Estimates for ideal, clean interfaces

Q: What does ML-r2SCAN+rVV10 give for orthorhombic CaNb$_{2}$O$_{4}$(010) with a trigonal MgBe$_{2}$N$_{2}$(0001) overlayer?
A: The interfacial work of separation is 0.62 J m-2.

Task: estimate the ML-r2SCAN+rVV10 result for cubic hafnium oxide (111) with a rhombohedral RbDyS$_{2}$(0001) overlayer.
Answer: interfacial work of separation 0.22 J m-2

Q: What does ML-r2SCAN+rVV10 give for orthorhombic yttrium orthoaluminate (100) with a cubic yttrium oxide (110) overlayer?
A: The interfacial work of separation is 1.89 J m-2.

Q: What does ML-r2SCAN+rVV10 give for Ruddlesden-Popper Ca$_{3}$Ti$_{2}$O$_{7}$(110) with a hexagonal potassium phosphide (10$\bar{1}$0) overlayer?
A: The interfacial work of separation is 0.9 J m-2.

Q: What does ML-r2SCAN+rVV10 give for tetragonal zirconium dihydride (101) with a monoclinic Nb$_{2}$Se(001) overlayer?
A: The interfacial work of separation is 1.35 J m-2.

Q: What does ML-r2SCAN+rVV10 give for tetragonal FeNi(101) with a cubic scandium monosulfide (100) overlayer?
A: The interfacial work of separation is 1.87 J m-2.

Q: What does ML-r2SCAN+rVV10 give for L-Mg$_{2}$NF(001) with an orthorhombic LaRh(010) overlayer (remark: this method failed a lab check: work of separation)?
A: The interfacial work of separation is 1.38 J m-2.

Task: estimate the ML-r2SCAN+rVV10 result for P63/mmc Re(10-10) on P63/mmc SrAgP(10-14) (remark: this method failed a lab check: work of separation).
Answer: interfacial work of separation 2.36 J m-2

Task: estimate the ML-r2SCAN+rVV10 result for a film of lanthanum(001) on rhodium silicide (110) (remark: this method has passed no lab check, and failed one on pairs that react).
Answer: interfacial work of separation 2.95 J m-2

Task: estimate the ML-r2SCAN+rVV10 result for tetragonal zinc germanium phosphide (100) with an orthorhombic V$_{2}$B$_{3}$(010) overlayer (remark: this method failed a lab check: work of separation).
Answer: interfacial work of separation 2.82 J m-2

Q: What does ML-r2SCAN+rVV10 give for trigonal CaMg$_{2}$As$_{2}$(10$\bar{1}$1) with a hexagonal copper(II) sulfide (0001) overlayer (remark: this method failed a lab check: work of separation)?
A: The interfacial work of separation is 0.96 J m-2.

Task: estimate the ML-r2SCAN+rVV10 result for cubic trimolybdenum silicide (110) with a body-centered tetragonal indium(110) overlayer.
Answer: interfacial work of separation 3.21 J m-2